Estimated by a model fitted to DFT

{"formula": "I4/m Nb4N5(100) on Fm-3m Rb2SnCl6(111)", "xc": "ML-predicted r2SCAN+rVV10", "remark": "this method failed a lab check: work of separation", "work of separation [J/m²]": 1.5}
{"formula": "MnGa(001)/ZrGeTe4(010) junction", "xc": "ML-predicted r2SCAN+rVV10", "remark": "this method failed a lab check: work of separation", "work of separation [J/m²]": 1.5}
{"formula": "Pnma Pt3Ge2(001) on Fm-3m Cs2SnCl6(111)", "xc": "ML-predicted r2SCAN+rVV10", "remark": "this method failed a lab check: work of separation", "work of separation [J/m²]": 0.3}
{"formula": "F-43m GaN(111)B on P-3m1 HfS2(0001)", "xc": "ML-predicted r2SCAN+rVV10", "work of separation [J/m²]": 0.6}
{"formula": "Pd3Sn(110)/Bi2Al4O9(010) junction", "xc": "ML-predicted r2SCAN+rVV10", "remark": "this method failed a lab check: work of separation", "work of separation [J/m²]": 1}
{"formula": "Imm2 Cu2GeTe3(010) on P63/mmc Ti2InN(0001)", "xc": "ML-predicted r2SCAN+rVV10", "work of separation [J/m²]": 2.6}
{"formula": "Sr(001) coating on PbWO4(001)", "xc": "ML-predicted r2SCAN+rVV10", "remark": "this method failed a lab check: a work of adhesion's change between two substrates", "work of separation [J/m²]": 1.1}
{"formula": "ZrS(001)/CaMg2N2(0001) junction", "xc": "ML-predicted r2SCAN+rVV10", "remark": "this method failed a lab check: work of separation", "work of separation [J/m²]": 0.6}